Estimates, from a fitted model

Table. ML-estimated formation enthalpy [eV/atom].
Cs2H2AuOF5: -1.86
NO4: 0.02
LuPt5: -0.56
Y5Hg24: -0.33
K2LiCeBr6: -2.09
BaGa2Au2Se2O11: -1.37
Nb8S: -0.25
Li1.21In0.79: -0.26
Mn0.96Co0.04Bi (P63/mmc, No. 194): -0.07
Lu5Cd4: -0.33
RuAs3: -0.35
Mg2Ru: -0.10
Li2MgBr4: -1.84
Hf2C: -0.84
Fe2Cu2O5: -1.30
Zn2Si: -0.06